Compound & Space group & Method & Result \\
\hline
tetragonal BeGe2O7Pb2 & P4_2/mnm & ML-r2SCAN & electronic permittivity by r2SCAN 4.11 \\
hexagonal Ge3O4Pb & P-62c & ML-r2SCAN & electronic permittivity by r2SCAN 5.87 \\
cubic Al2Ba3Ca3Cl4Ga2O10 & I2_13 & ML-r2SCAN & electronic permittivity by r2SCAN 3.15 \\
rhombohedral Dy15O24Sb & R3 & ML-HSE06, on the structure from r2SCAN+U & electronic permittivity in HSE06 3.89 \\
tetragonal AsCo2Hf2Sb & I-42d & ML-r2SCAN & electronic permittivity 16.5 \\
CsRb3Ta4Mo4O24 & Ima2 & ML-r2SCAN & electronic permittivity 4.13 \\
rhombohedral Co2Na4O9SnTe & R-3m & ML-r2SCAN & electronic permittivity by r2SCAN 3.84 \\
monoclinic BiIn15O40Pb8 & C2/c & ML-r2SCANh & electronic permittivity 4.96 \\